Rough figures, taken from calculations and perturbed at random

crystal  symmetry  system  functional  remark  result
silicon  -  zinc atom occupying a silicon site paired with an extra, interstitial nickel atom  approximate HSE06  -  reaction energy gain for Zn_Si(-1) + Ni_i(0) → Zn_Si–Ni_i(-1) 0.5 eV
α-Al2O3  R-3c  N_O-H_i pair  approximate HSE06  -  binding energy (positive if they attract) (Fermi level at the conduction band's bottom) -0.48 eV
MgO  Fm-3m  Al on Mg's site next to B on Mg's site  approximate HSE06  Al_Mg–B_Mg(-1) has rearranged away from the named sites; Al_Mg–B_Mg can rearrange into a lower defect; some electrons of B_Mg(-2) may be the host's own  binding energy (positive if they attract) (Al_Mg(+1) + B_Mg(-2) → Al_Mg–B_Mg(-1)) 1.86 eV
monoclinic HfO2  -  Al on Hf's site next to La on Hf's site  approximate HSE06  the host may rearrange around Al_Hf–La_Hf(0)  E_B (neutral) 1.97 eV